Surrogate-model predictions

perovskite CaSnO₃(100) covered by cubic BaMoO₃(110) / ML-estimated r2SCAN+rVV10 (remark: this method failed a lab check: work of separation) / work of separation: 3.1 J/m²
cubic InSb(110) covered by hexagonal ZrNi₃(0001) / ML-estimated r2SCAN+rVV10 (remark: this method failed a lab check: work of separation) / work of separation: 2.2 J/m²
orthorhombic Zn₂SnO₄(001) [spinel (100)] covered by fcc Ni(111) / ML-estimated r2SCAN+rVV10 (remark: this method failed a lab check: work of separation) / work of separation: 1.8 J/m²
orthorhombic AlGaN₂(100) [wurtzite (11-20)] covered by cubic LaRh₂(110) / ML-estimated r2SCAN+rVV10 (remark: this method failed a lab check: work of separation) / work of separation: 2.2 J/m²
TiAl(101) in contact with Y-terminated YB₂(0001) / ML-estimated r2SCAN+rVV10 (remark: this method has passed no lab check, and failed one on pairs that react) / work of separation: 2.6 J/m²
Pm-3n Nb3Ge(111) on Fm-3m Co(110) / ML-estimated r2SCAN+rVV10 / work of separation: 4.4 J/m²
rhombohedral ZnTiO₃(101̄4) covered by rhombohedral NdAlO₃(101̄4) / ML-estimated r2SCAN+rVV10 / work of separation: 2.1 J/m²
chalcopyrite-type CuPN₂(101) covered by cubic InAs(100) / ML-estimated r2SCAN+rVV10 / work of separation: 1.8 J/m²